Estimates, from a fitted model

# ML-estimated bandgap [electron volts]; ML-estimated electronic dielectric constant; ML-estimated bulk modulus [GPa]
Co₂K₂O₁₂Se₃ 3.4 2.89 37
InSe₃Sr 2.0 6.2 38
Fe2AsO4OH 2.8 3.34 78
Ba3HfS5 2.4 5.3 49
SiSbRu2 0.39 23.2 190
Cl₃I₃Rb₂Sn₂ (Pm3̄m) 1.8 5.3 19
BaGeMo₂O₉ (P2₁) 3.4 3.88 52
CsPbBr2.21Cl0.79 2.4 4.03 16
ZnO0.91S0.09 2.9 3.86 130
C₂Ni₅O₁₂Pd₃ 2.3 4.70 140
Sr0.1Mg0.9SiAg2Te4 1.7 7.8 39
Cl₄Cs₂I₂Ir 1.8 3.82 12
Cl₅LuNa₅PS₄ 3.6 3.15 25
KS₄SmSn 2.5 4.97 27
BaSr₀.₉₉Cd₀.₀₁F₄ 10.0 2.11 59
HoNiSb₀.₃As₀.₇ 0.23 15.2 110
LiBi₀.₉₂Sm₀.₀₈S₂ 0.79 9.7 41
Ga0.16In0.84P 1.6 9.3 71
Ba₂O₁₀V₂Zn₃ 3.1 3.75 80
O₃₉Sb₂₅Ti 3.1 4.97 36
CaH₉Re 3.8 3.85 29
CrCo₀.₈₅Sn₀.₁₅O₃ 1.8 6.0 200
LaN₃Zn₃ 1.5 7.8 130
Au0.95Ag0.05Al5O8 4.2 3.40 200
Ga₂GeLi₂O₆ 5.2 2.98 90
Na₀.₉₇Li₀.₀₃H 5.3 2.76 20
Cl₄F₂Rb₂Zr 5.1 2.57 16
B₄O₉Rb₂Zr 5.5 2.63 48
Ru₁₅Si₂₆ 0.77 20.4 210
Sc₀.₅Sr₀.₅N 1.3 6.4 110
ZnCu₂Sn₀.₂Ge₀.₈S₄ 2.0 7.0 80
KAl3GeO7 6.0 2.56 80